Estimated by a model fitted to DFT

With estimated HSE06, we obtain for a Cl atom occupying a N site next to Sb in place of one B atom in c-BN a binding energy (attraction positive) for Cl_N(+2) + Sb_B(0) → Cl_N–Sb_B(+2) of 0.59 eV.
Calculations on one Na atom in place of a host C atom and the P_Si substitutional defect on neighbouring sites in 4H-SiC [P63mc] with estimated HSE06 (remark: shallow levels aren't counted) yield a E(+2/+1) − E_VBM of 0.66 eV.
With estimated HSE06, we obtain for Sn replacing a La atom paired with an O vacancy in hexagonal La2O3 a pair binding energy at total charge +3 of 0.29 eV.
With surrogate HSE06, we obtain for a complex of the V_Si defect and an extra Fe atom between lattice sites at nearest-neighbour separation in hafnon, HfSiO4 (remark: shallow levels aren't counted) a transition level above valence band (+1/0) of 2.39 eV.
With ML-predicted r2SCAN, we obtain for Ge-site Hf with an adjacent Ge vacancy in charge state +2 in Ge (diamond-cubic) a rate-limiting migration barrier of 1.63 eV.
Calculations on the As_O substitutional defect immediately neighbouring the Cl_O substitutional defect in monoclinic ZrO2 with estimated HSE06 (remark: shallow levels aren't counted) yield a thermodynamic charge transition level (0/-1) from the valence band of 4.91 eV.
With ML-HSE06, we obtain for the nearest-neighbour configuration of the Y_Be substitutional defect and one Ge atom in place of a host Be atom in wurtzite BeO [P63mc] (remark: shallow levels aren't counted) a +1/-1 thermodynamic level (from VBM) of 7.18 eV.
With estimated HSE06, we obtain for a complex of substitutional Na on the W sublattice and substitutional Ta on the W sublattice in bulk 2H-WSe2 a binding energy (attraction positive) for Na_W(+1) + Ta_W(-1) + h⁺ → Na_W–Ta_W(+1) of 0.81 eV.
With estimated HSE06, we obtain for I in place of one N atom next to P in place of one Ga atom in wurtzite GaN [P63mc] a binding energy (positive if they attract) (I_N(0) + P_Ga(0) → I_N–P_Ga(0)) of 1.37 eV.
With ML-predicted HSE06, we obtain for Ba in place of one Ga atom paired with a Mn_Ga substitution in zinc-blende GaAs (remark: shallow levels aren't counted) a transition level for -1/-2 relative to the VBM of 0.79 eV.
Calculations on substitutional Si on the Hf sublattice beside Mg at a Zr site in Hf0.5Zr0.5O2 in hafnia's polar orthorhombic form, with Hf and Zr in alternate (001) planes with ML-HSE06 yield a binding energy (positive if they attract) (Mg_Zr(0) + Si_Hf(+1) → Mg_Zr–Si_Hf(+1)) of 1.16 eV.
With estimated r2SCAN, we obtain for migration of interstitial S in GaP [F-43m] (zinc-blende, charge +2) a migration energy of 1.41 eV.